Machine-learning estimates, not calculations

| Crystal | Theory | Remark | Interfacial work of separation [J m-2] |
|---|---|---|---|
| cubic GaAs (110)/tetragonal SrTiN2 (001) | surrogate r2SCAN+rVV10 | - | 0.71 |
| hexagonal MgB2 (10-11)/rhombohedral RbSmO2 (0001) | surrogate r2SCAN+rVV10 | this method failed a lab check: work of separation | 0.34 |
| hexagonal Hf (10-10)/orthorhombic SrSi6N8 (100) | surrogate r2SCAN+rVV10 | this method failed a lab check: work of separation | 4.34 |
| tetragonal BaNb7O9 (001)/bcc W (100) | surrogate r2SCAN+rVV10 | - | 2.59 |